Estimated by a model fitted to DFT

Q: What does ML-r2SCAN+rVV10 give for I-42d CuBS2(101) on C2/m Lu2Si2O7(110)?
A: The work of separation (WoS) is 1 J m⁻².

Q: What does ML-r2SCAN+rVV10 give for a P$\bar{6}$m2 WC(10$\bar{1}$0)/Fm$\bar{3}$m LaMg$_3$(100) junction?
A: The work of separation (WoS) is 3.2 J m⁻².